Machine-learning estimates, not calculations

{"compound": "tetragonal AlInAs₂(001) [zincblende (100)] on an orthorhombic Te₂SO₇(010) substrate", "method": "estimated r²SCAN+rVV10", "work of separation (WoS) [J/m^2]": 0.3}
{"compound": "P-6m2 TaN(10-10) on Pm-3m RuAl(100)", "method": "estimated r²SCAN+rVV10", "work of separation (WoS) [J/m^2]": 4.7}
{"compound": "Pm-3n Cr3Si(100) on I-4 BPO4(100)", "method": "estimated r²SCAN+rVV10", "remark": "this method failed a lab check: work of separation", "work of separation (WoS) [J/m^2]": 0.7}
{"compound": "cubic MgAg(100) on a cubic tantalum nitride (100) substrate", "method": "estimated r²SCAN+rVV10", "work of separation (WoS) [J/m^2]": 1.3}
{"compound": "palmierite-type Ba₃P₂O₈(0001) on a silica(101) [P4₁2₁2] substrate", "method": "estimated r²SCAN+rVV10", "work of separation (WoS) [J/m^2]": 0.8}
{"compound": "Fm-3m Xe(110) on Pna21 BeSiN2(100)", "method": "estimated r²SCAN+rVV10", "work of separation (WoS) [J/m^2]": 0.2}
{"compound": "cubic Sr₃SnO(100) on a cubic barium fluoride (111) substrate", "method": "estimated r²SCAN+rVV10", "remark": "this method failed a lab check: work of separation", "work of separation (WoS) [J/m^2]": 0.7}
{"compound": "film of titanium aluminide (101) on Ta-terminated tantalum nitride (0001) (ε-TaN structure)", "method": "estimated r²SCAN+rVV10", "remark": "this method has passed no lab check, and failed one on pairs that react", "interfacial cleavage energy [J/m^2]": 4.9}